{"compound": "Ba2CaTeO6", "space_group": "R-3, rhombohedral", "system": "300 K", "method": "ML-r2SCAN", "isotopically pure lattice thermal conductivity [W/(m K)]": 1.4}
{"compound": "Gd(OH)2Cl", "space_group": "P21/m, monoclinic", "system": "300 K", "method": "ML-r2SCAN+rVV10", "isotopically pure lattice thermal conductivity [W/(m K)]": 5}
{"compound": "Be4P2Te", "space_group": "C2/c", "method": "ML-r2SCAN", "mean lattice thermal conductivity with one isotope of each element at 300 K by the Boltzmann equation in r2SCAN [W/(m K)]": 11}
{"compound": "Sr2Bi2O2Se3", "space_group": "C2/m, monoclinic", "system": "300 K", "method": "ML-r2SCAN", "isotopically pure lattice thermal conductivity [W/(m K)]": 1.5}
{"compound": "YSc3(BS3)4", "space_group": "P-1, triclinic", "system": "300 K", "method": "ML-r2SCAN", "isotopically pure lattice thermal conductivity [W/(m K)]": 2.6}
{"compound": "AgBSe2", "space_group": "I-42d, tetragonal", "method": "ML-r2SCAN+rVV10", "mean lattice thermal conductivity with one isotope of each element at 300 K by the Boltzmann equation in r2SCAN [W/(m K)]": 1.2}
{"compound": "Sr2Fe(CN)2", "space_group": "Ibam, orthorhombic", "system": "temperature: 300", "method": "ML-r2SCAN", "mean lattice thermal conductivity with one isotope of each element at 300 K by the Boltzmann equation in r2SCAN [W/(m K)]": 6}
{"compound": "BaSr2Ca2MgBi4", "space_group": "Cmc21", "system": "at 300 K", "method": "ML-r2SCAN+rVV10", "isotopically pure lattice thermal conductivity [W/(m K)]": 1.1}
{"compound": "cobalt copper manganese oxide Co2CuMnO6", "space_group": "P21/c, monoclinic", "system": "300 K", "method": "ML-r2SCAN+U", "isotopically pure lattice thermal conductivity [W/(m K)]": 14}
{"compound": "Pb3Sb4O9", "space_group": "R3, rhombohedral", "method": "ML-r2SCAN", "mean lattice thermal conductivity with one isotope of each element at 300 K by the Boltzmann equation in r2SCAN [W/(m K)]": 0.6}
{"compound": "barium aluminum telluride Ba2Al2Te5", "space_group": "C2/c, monoclinic", "system": "temperature: 300", "method": "ML-r2SCAN", "mean lattice thermal conductivity with one isotope of each element at 300 K by the Boltzmann equation in r2SCAN [W/(m K)]": 0.5}
{"compound": "Co2BPSe6", "space_group": "Ibca, orthorhombic", "system": "300 K", "method": "ML-r2SCAN+rVV10", "isotopically pure lattice thermal conductivity [W/(m K)]": 3}
{"compound": "GdDy2SbO6", "space_group": "R-3, rhombohedral", "system": "300 K", "method": "ML-r2SCAN", "isotopically pure lattice thermal conductivity [W/(m K)]": 2.6}
{"compound": "In2B2AsP3", "space_group": "Pmn21, orthorhombic", "method": "ML-r2SCAN+rVV10", "mean lattice thermal conductivity with one isotope of each element at 300 K by the Boltzmann equation in r2SCAN [W/(m K)]": 28}
{"compound": "Na10Ag2BP5", "space_group": "C2, monoclinic", "method": "ML-r2SCAN+rVV10", "mean lattice thermal conductivity with one isotope of each element at 300 K by the Boltzmann equation in r2SCAN [W/(m K)]": 0.9}
{"compound": "BaSrMg2Mn2O8", "space_group": "Cmmm, orthorhombic", "system": "temperature: 300", "method": "ML-r2SCAN", "mean lattice thermal conductivity with one isotope of each element at 300 K by the Boltzmann equation in r2SCAN [W/(m K)]": 7}